In place of calculations or measurements, all entries below give a machine-learned model's estimate of what the named method would yield. Some random noise has been added.

Density functional theory with ML-predicted r²SCAN puts the relaxed adhesion energy (work per area to split the interface, minimized over which surface keeps the impurity) for Ca(001) bonded to ReB₂(112̄0) with 8.9 atoms of boron per square nanometre in between (remark: not checked against measurements) at 2.7 J/m^2.
Note on a pair made of O substituting for Si and the Ta interstitial in zinc blende Si₀.₅Ge₀.₅ (chemically ordered alloy): binding energy Eb (positive means attraction) for neutral pair from neutral constituents with ML-predicted HSE is about 2.8 eV.
For Al(111) in contact with MgB-terminated MgB₂(101̄4) across an interface containing phosphorus impurities at 8.7e14 cm⁻² (remark: not checked against measurements), the ML-predicted r²SCAN separation energy per unit area (after relaxation, impurity kept on the side that minimizes the energy) is 1.5 J/m^2.
The short answer is that the ML-predicted HSE binding energy of the complex (positive if bound) for neutral pair from neutral constituents for Cd on Si's site next to F on Si's site in diamond cubic Si (Fd-3m) is 2.57 eV.
The short answer is that the ML-predicted HSE stepwise interstitial binding energy for the Cr_i defect trapped by a vacancy with two Se on neighbouring lattice sites in Ge (germanium) (remark: all defects neutral) is about 2.15 eV.
In ML-predicted HSE, the binding energy (positive if they attract) (between neutral defects) associated with a Sn–N defect pair (Sn_Ga–N_i) in GaAs is about 1.14 eV.
The value we adopt for the ML-predicted r²SCAN segregation energy (final minus initial energy as the dopant leaves the semiconductor interior for the best interface site) of the Cr₃Ga/Si(110) interface with substitutional indium (remark: an idealized interface) is about -1.07 eV.
Applied to a Fe_i-Cr_Si pair in ZrSiO4 (zirconium orthosilicate) (I41/amd, #141), ML-predicted HSE gives the binding energy (positive if they attract) (between neutral defects) as about 4.1 eV.
The ML-predicted HSE result for the interstitial-to-cluster binding energy of the defect in Si made by adding an interstitial carbon atom to the PV complex (remark: all defects neutral) is 4.8 eV.
With exchange and correlation described by ML-predicted r²SCAN, the relaxed adhesion energy (work per area to split the interface, minimized over which surface keeps the impurity) for AlF₃(011̄2) coated with Zn(0001), with 4.2e14 atoms/cm² of carbon at the boundary (remark: not checked against measurements) is 0.2 J/m^2.
ML-predicted r²SCAN relaxed separation work for PtSi(111) coated with Sn(100), with 2.3 atoms of nitrogen per square nanometre at the boundary (remark: not checked against measurements): about 1.2 J/m^2.
Within the ML-predicted HSE approximation, the binding energy (positive if they attract) (between neutral defects) for the cobalt-oxygen pair (Co_Hf–O_i) in orthorhombic HfO2 (Pca21, orthorhombic) takes the value 1.1 eV.
Question: For the B_i-F_i associate in germanium, what is the pair binding energy (positive means attraction) for neutral pair from neutral constituents in ML-predicted HSE? Answer: about 1.96 eV.
